Output of a DFT surrogate for possibly hypothetical materials

## MgTiInAs2W in P-62m, #189
ML-r²SCAN results
bulk resistivity × electron mean free path: 26.1 ×10⁻¹⁶ Ω m²

## Zr3NbFe4 in P4/mmm, #123
ML-r²SCAN results
bulk resistivity × electron mean free path: 14.9 ×10⁻¹⁶ Ω m²

## Hf2Pd3CuGe4 in P-4m2, #115
ML-r²SCAN results
bulk resistivity × electron mean free path: 20.3 ×10⁻¹⁶ Ω m²

## YVSn in Fm-3m, #225
ML-r²SCAN results
bulk resistivity × electron mean free path: 33.8 ×10⁻¹⁶ Ω m²

## Sc4Ni3Sn in R-3m, #166
ML-r²SCAN results
bulk resistivity × electron mean free path: 14.0 ×10⁻¹⁶ Ω m²

## ordered LaNi2Al0.5In1.5 in P-4m2, #115
ML-r²SCAN results
bulk resistivity × electron mean free path: 12.8 ×10⁻¹⁶ Ω m²

## La7In2Ag2Ge2Pt2 in P21/m, #11
ML-r²SCAN results
bulk resistivity × electron mean free path: 40.0 ×10⁻¹⁶ Ω m²

## Zr5Ge4 in P4/m, #83
ML-r²SCAN results
bulk resistivity × electron mean free path: 23.0 ×10⁻¹⁶ Ω m²

## Sc2Ti4Si5 in Ibam
ML-r²SCAN results
bulk resistivity × electron mean free path: 26.1 ×10⁻¹⁶ Ω m²

## Y2Ru3InSi4 in P-4m2
ML-r²SCAN results
bulk resistivity × electron mean free path: 17.4 ×10⁻¹⁶ Ω m²

## Ca3Au9Al2 in Immm
ML-r²SCAN results
bulk resistivity × electron mean free path: 17.5 ×10⁻¹⁶ Ω m²

## LaTm3Mg5Zr9Zn4 in Pmmm, #47
ML-r²SCAN results
bulk resistivity × electron mean free path: 25.3 ×10⁻¹⁶ Ω m²

## BaRh2SrSi in P4/nmm
ML-r²SCAN results
bulk resistivity × electron mean free path: 36.2 ×10⁻¹⁶ Ω m²

## MgNi4Cu3 in I4/mmm, #139
ML-r²SCAN results
bulk resistivity × electron mean free path: 10.6 ×10⁻¹⁶ Ω m²

## Sr2Ga9Ge in P4/mmm, #123
ML-r²SCAN results
bulk resistivity × electron mean free path: 16.9 ×10⁻¹⁶ Ω m²

## Sc3CrC3 in Cmcm, #63
ML-r²SCAN results
bulk resistivity × electron mean free path: 30.6 ×10⁻¹⁶ Ω m²

## ZrTiIr in Pnma, #62
ML-r²SCAN results
bulk resistivity × electron mean free path: 18.6 ×10⁻¹⁶ Ω m²

## Ir6N2S in C2/m, #12
ML-r²SCAN results
bulk resistivity × electron mean free path: 14.4 ×10⁻¹⁶ Ω m²

## Dy9Zr10Fe18Ge21B2 in P21/m, #11
ML-r²SCAN results
bulk resistivity × electron mean free path: 44.6 ×10⁻¹⁶ Ω m²

## CuAg2Cr4 in P1, #1
ML-r²SCAN results
bulk resistivity × electron mean free path: 31.6 ×10⁻¹⁶ Ω m²

## ScHfMo3C5 in Pmn21, #31
ML-r²SCAN results
bulk resistivity × electron mean free path: 22.6 ×10⁻¹⁶ Ω m²

## La4Ni2C5 in Pmm2, #25
ML-r²SCAN results
bulk resistivity × electron mean free path: 30.9 ×10⁻¹⁶ Ω m²

## ScBiRuPt in F-43m, #216
ML-r²SCAN results
bulk resistivity × electron mean free path: 19.2 ×10⁻¹⁶ Ω m²

## Y2AlGe in Amm2, #38
ML-r²SCAN results
bulk resistivity × electron mean free path: 22.6 ×10⁻¹⁶ Ω m²

## Li13Ce13Te3Se3 in P42/mmc, #131
ML-r²SCAN results
bulk resistivity × electron mean free path: 43.0 ×10⁻¹⁶ Ω m²

## Zr8AlGa3Ir5Ru5 in P-4m2, #115
ML-r²SCAN results
bulk resistivity × electron mean free path: 30.3 ×10⁻¹⁶ Ω m²

## Y2NiGe in P4/nbm, #125
ML-r²SCAN results
bulk resistivity × electron mean free path: 31.3 ×10⁻¹⁶ Ω m²

## RhPtGeAl in P4mm
ML-r²SCAN results
bulk resistivity × electron mean free path: 12.5 ×10⁻¹⁶ Ω m²

## Y7Pd in Im-3m, #229
ML-r²SCAN results
bulk resistivity × electron mean free path: 28.4 ×10⁻¹⁶ Ω m²

## La6Rh5 in Amm2
ML-r²SCAN results
bulk resistivity × electron mean free path: 25.6 ×10⁻¹⁶ Ω m²

## CaLaYMgIn8 in P-6m2, #187
ML-r²SCAN results
bulk resistivity × electron mean free path: 18.4 ×10⁻¹⁶ Ω m²

## Tl9In4Cu2Sn12 in I4/mmm
ML-r²SCAN results
bulk resistivity × electron mean free path: 16.1 ×10⁻¹⁶ Ω m²